Estimated by a model fitted to DFT

ML-r2SCAN+rVV10 run on Mo₃Ga (110)/Sc₂Te₃ (001) (remark: this method failed a lab check: work of separation) finished: W_sep = 1.88 J/m²
ML-r2SCAN+rVV10 run on Co₂MnSi (110)/YB₂ (10-11) finished: W_sep = 2.88 J/m²
ML-r2SCAN+rVV10 run on Fe₃Al (110)/TbN (100) (remark: this method failed a lab check: work of separation) finished: W_sep = 2.57 J/m²
ML-r2SCAN+rVV10 run on tetragonal YSi₂ (001)/ZnSe (110) (remark: this method failed a lab check: work of separation) finished: W_sep = 0.68 J/m²
ML-r2SCAN+rVV10 run on R-3c GaBO3(10-14) on I-4 BAsO4(100) finished: W_sep = 0.5 J/m²
ML-r2SCAN+rVV10 run on Mo₂C (010)/CoB (001) finished: W_sep = 4.8 J/m²
ML-r2SCAN+rVV10 run on Pnnm CuSe2(001) on Pna21 ZnSiN2(120) (remark: this method failed a lab check: work of separation) finished: W_sep = 1.18 J/m²
ML-r2SCAN+rVV10 run on Sc₂O₃ (100)/Ag₂BaSnS₄ (001) finished: W_sep = 1.13 J/m²
ML-r2SCAN+rVV10 run on KI (100)/BaGeF₆ (01-12) finished: W_sep = 0.33 J/m²
ML-r2SCAN+rVV10 run on HfSi₂ (021)/TmAu (110) finished: W_sep = 2.51 J/m²
ML-r2SCAN+rVV10 run on hexagonal Si₃N₄ (10-10)/Zr₃GeO₈ (101) finished: W_sep = 2.55 J/m²
ML-r2SCAN+rVV10 run on TiSb₂ (110)/ZnO₂H₂ (010) (remark: this method failed a lab check: work of separation) finished: W_sep = 1.2 J/m²
ML-r2SCAN+rVV10 run on ScRh₃ (110)/Ta₂C (01-11) finished: W_sep = 4.9 J/m²
ML-r2SCAN+rVV10 run on Ru₅Si₃ (010)/Ba₃SnO (110) finished: W_sep = 1.8 J/m²
ML-r2SCAN+rVV10 run on Fm-3m Al(100) on Cmcm ZrSi2(010) finished: W_sep = 2.73 J/m²
ML-r2SCAN+rVV10 run on AgInSe₂ (101)/cubic CuI (110) finished: W_sep = 0.26 J/m²